Estimated by a model fitted to DFT

- cubic CdS (100)/BaO (100) stack: surrogate r2SCAN+rVV10 work of separation 0.8 J/m²
- PdCoO₂ (0001)/YPt₃ (100) stack: surrogate r2SCAN+rVV10 work of separation 4.14 J/m²
- ScPt₃ (100)/Ti (10-10) stack: surrogate r2SCAN+rVV10 work of separation 5.78 J/m²
- ZrTe (10-11)/Al (100) stack: surrogate r2SCAN+rVV10 work of separation 2.08 J/m²
- PtIn₂ (111)/CuAu (110) stack: surrogate r2SCAN+rVV10 work of separation 2.02 J/m²
- Bi₂O₂Te (101)/TiO₂ (110) [P4₂/mnm] stack: surrogate r2SCAN+rVV10 work of separation 0.49 J/m²
- BaAgSb (0001)/AlAs (111)A stack: surrogate r2SCAN+rVV10 work of separation 0.6 J/m²
- NiMnSb (100)/SrAg₅ (0001) stack: surrogate r2SCAN+rVV10 work of separation 2.28 J/m²